Machine-learning estimates, not calculations

Q: What does ML-r2SCAN+rVV10 give for TiSi2(001) [Fddd]/Ti3Al(10-10)?
A: The ideal work of separation (W_sep) is 4.09 J/m^2.

Q: What does ML-r2SCAN+rVV10 give for Pt2Si(101)/MgAg(111)?
A: The ideal work of separation (W_sep) is 2.55 J/m^2.

Task: estimate the ML-r2SCAN+rVV10 result for Pm-3n Mo3Ge(110) on R-3c Al2O3(01-12) (remark: this method failed a lab check: work of separation).
Answer: ideal work of separation (W_sep) 1.99 J/m^2

Task: estimate the ML-r2SCAN+rVV10 result for LaPt2(100)/SrPd5(10-10).
Answer: ideal work of separation (W_sep) 3.55 J/m^2

Q: What does ML-r2SCAN+rVV10 give for P4/nmm InBi(001) on R-3m RbSmS2(0001) (remark: this method failed a lab check: work of separation)?
A: The ideal work of separation (W_sep) is 0.21 J/m^2.

Q: What does ML-r2SCAN+rVV10 give for Ba(110) on a C(0001) (graphite structure) substrate (remark: this method failed its lab check)?
A: The separation work is 0.65 J/m^2.

Q: What does ML-r2SCAN+rVV10 give for SrHg(111)/Li2O(111) (remark: this method failed a lab check: work of separation)?
A: The ideal work of separation (W_sep) is 0.47 J/m^2.

Task: estimate the ML-r2SCAN+rVV10 result for Co2Si(100)/Dy(0001).
Answer: ideal work of separation (W_sep) 4.08 J/m^2